Approximate values from a learned model (not calculations)

crystal  theory  remark  electron barrier from the first layer into the second [eV]
junction between Ge<sub>0.6875</sub>Si<sub>0.3125</sub> and Sn<sub>0.09375</sub>Si<sub>0.90625</sub>, strained to Ge (110)  ML-HSE06 + SOC  this method failed a lab check  -0.30
junction between In<sub>0.25</sub>Ga<sub>0.75</sub>As<sub>0.375</sub>P<sub>0.625</sub> and Ga<sub>0.1875</sub>In<sub>0.8125</sub>P, strained to GaAs (001)  ML-HSE06 + SOC  this method failed a lab check  -0.20
junction between In<sub>0.625</sub>Ga<sub>0.375</sub>As<sub>0.875</sub>Sb<sub>0.125</sub> and In<sub>0.125</sub>Al<sub>0.125</sub>Ga<sub>0.75</sub>As, strained to InP (001)  ML-HSE06 + SOC  this method failed a lab check  0.30
junction between InP<sub>0.8125</sub>As<sub>0.1875</sub> and InP<sub>0.6875</sub>As<sub>0.3125</sub>, strained to InP (001)  ML-HSE06 + SOC  this method failed a lab check  -0.06
junction between InAs and AlSb<sub>0.25</sub>As<sub>0.75</sub>, strained to GaAs (001)  ML-HSE06 + SOC  this method failed a lab check  0.71
junction between Ga<sub>0.5625</sub>In<sub>0.4375</sub>As and GaP<sub>0.625</sub>As<sub>0.375</sub>, strained to GaAs (001)  ML-HSE06 + SOC  this method failed a lab check  0.56
junction between Al<sub>0.5625</sub>In<sub>0.4375</sub>As and Al<sub>0.0625</sub>In<sub>0.9375</sub>P, strained to GaAs (110)  ML-HSE06 + SOC  this method failed a lab check  -0.14
Al0.875Ga0.125Sb/Hg0.25Cd0.75S0.9375Se0.0625 on GaP0.5Sb0.5(001)  ML-HSE06 + SOC  this method failed a lab check  -0.96
Al0.1875Ga0.8125N/In0.1875Ga0.8125N on GaN(0001)  ML-HSE06 + SOC  this method failed a lab check  -0.74
junction between AlSb<sub>0.5625</sub>As<sub>0.4375</sub> and Ga<sub>0.8125</sub>Al<sub>0.1875</sub>Sb, strained to GaAs<sub>0.25</sub>Sb<sub>0.75</sub> (001)  ML-HSE06 + SOC  this method failed a lab check  0.07
junction between InAs and In<sub>0.4375</sub>Ga<sub>0.5625</sub>As<sub>0.875</sub>P<sub>0.125</sub>, strained to GaSb (001)  ML-HSE06 + SOC  this method failed a lab check  0.14
junction between Al<sub>0.6875</sub>In<sub>0.3125</sub>As and In<sub>0.4375</sub>Ga<sub>0.5625</sub>As<sub>0.0625</sub>P<sub>0.9375</sub>, strained to In<sub>0.25</sub>Ga<sub>0.75</sub>As (001)  ML-HSE06 + SOC  this method failed a lab check  -0.27
junction between Ga<sub>0.25</sub>In<sub>0.75</sub>As and In<sub>0.125</sub>Al<sub>0.875</sub>As<sub>0.625</sub>Sb<sub>0.375</sub>, strained to In<sub>0.375</sub>Al<sub>0.625</sub>As (001)  ML-HSE06 + SOC  this method failed a lab check  0.99
junction between InSb and InP, strained to In<sub>0.5</sub>Al<sub>0.5</sub>As (001)  ML-HSE06 + SOC  this method failed a lab check  -0.05
junction between In<sub>0.5625</sub>Ga<sub>0.4375</sub>As<sub>0.0625</sub>Sb<sub>0.9375</sub> and Ga<sub>0.875</sub>In<sub>0.125</sub>As, strained to In<sub>0.0625</sub>Al<sub>0.8125</sub>Ga<sub>0.125</sub>As<sub>0.9375</sub>Sb<sub>0.0625</sub> (001)  ML-HSE06 + SOC  this method failed a lab check  -0.10
junction between Hg<sub>0.25</sub>Zn<sub>0.75</sub>S<sub>0.0625</sub>Te<sub>0.9375</sub> and CdTe<sub>0.625</sub>Se<sub>0.375</sub>, strained to CdTe (001)  ML-HSE06 + SOC  this method failed a lab check  -0.17
junction between MgSe<sub>0.625</sub>S<sub>0.375</sub> and Zn<sub>0.125</sub>Cd<sub>0.875</sub>S<sub>0.625</sub>Se<sub>0.375</sub>, strained to Zn<sub>0.25</sub>Cd<sub>0.75</sub>Se (001)  ML-HSE06 + SOC  this method failed a lab check  -1.23
junction between InP and Hg<sub>0.5625</sub>Cd<sub>0.4375</sub>S<sub>0.875</sub>Te<sub>0.125</sub>, strained to In<sub>0.375</sub>Ga<sub>0.625</sub>As (001)  ML-HSE06 + SOC  this method failed a lab check  -0.80
junction between GaSb<sub>0.875</sub>As<sub>0.125</sub> and In<sub>0.3125</sub>Ga<sub>0.6875</sub>As<sub>0.3125</sub>P<sub>0.6875</sub>, strained to GaAs (001)  ML-HSE06 + SOC  this method failed a lab check  -0.06
junction between ZnTe and Mg<sub>0.375</sub>Hg<sub>0.625</sub>Se, strained to GaSb (001)  ML-HSE06 + SOC  this method failed a lab check  -1.57
junction between Ga<sub>0.5</sub>Al<sub>0.5</sub>As and Al<sub>0.5625</sub>Ga<sub>0.4375</sub>As<sub>0.6875</sub>P<sub>0.3125</sub>, strained to GaAs (001)  ML-HSE06 + SOC  this method failed a lab check  -0.19
junction between Ga<sub>0.375</sub>Al<sub>0.625</sub>As and AlSb<sub>0.5625</sub>P<sub>0.4375</sub>, strained to Al<sub>0.5</sub>Ga<sub>0.5</sub>P (001)  ML-HSE06 + SOC  this method failed a lab check  -0.42
Si0.71875Ge0.28125/Si0.40625Ge0.59375 on Ge(001)  ML-HSE06 + SOC  this method failed a lab check  0.30
junction between In<sub>0.5</sub>Ga<sub>0.5</sub>As<sub>0.3125</sub>P<sub>0.6875</sub> and In<sub>0.5</sub>Al<sub>0.5</sub>As<sub>0.0625</sub>P<sub>0.9375</sub>, strained to In<sub>0.375</sub>Al<sub>0.625</sub>As (001)  ML-HSE06 + SOC  this method failed a lab check  0.27
In0.125Ga0.875As0.8125Sb0.1875/Hg0.5625Zn0.4375Se on In0.375Al0.625As(001)  ML-HSE06 + SOC  this method failed a lab check  -0.63
junction between GaSb<sub>0.1875</sub>As<sub>0.8125</sub> and Cd<sub>0.6875</sub>Zn<sub>0.3125</sub>S, strained to Zn<sub>0.875</sub>Mg<sub>0.125</sub>S (110)  ML-HSE06 + SOC  this method failed a lab check  -0.26
GaAs/GaAs0.375P0.5625Sb0.0625 on GaAs(001)  ML-HSE06 + SOC  this method failed a lab check  0.25
junction between Hg<sub>0.6875</sub>Zn<sub>0.1875</sub>Cd<sub>0.125</sub>S<sub>0.0625</sub>Te<sub>0.9375</sub> and CdTe, strained to CdTe (110)  ML-HSE06 + SOC  this method failed a lab check  0.90
junction between GaP<sub>0.3125</sub>As<sub>0.6875</sub> and In<sub>0.125</sub>Al<sub>0.625</sub>Ga<sub>0.25</sub>As<sub>0.125</sub>P<sub>0.875</sub>, strained to GaAs (001)  ML-HSE06 + SOC  this method failed a lab check  -0.21
junction between AlP<sub>0.75</sub>As<sub>0.25</sub> and Ga<sub>0.4375</sub>Al<sub>0.5625</sub>P, strained to InP (001)  ML-HSE06 + SOC  this method failed a lab check  0.05
junction between In<sub>0.9375</sub>Al<sub>0.0625</sub>As<sub>0.5</sub>P<sub>0.5</sub> and InP, strained to AlAs<sub>0.1875</sub>Sb<sub>0.8125</sub> (001)  ML-HSE06 + SOC  this method failed a lab check  0.16
junction between Si<sub>0.6875</sub>Ge<sub>0.21875</sub>Sn<sub>0.09375</sub> and Si, strained to InP (001)  ML-HSE06 + SOC  this method failed a lab check  -0.27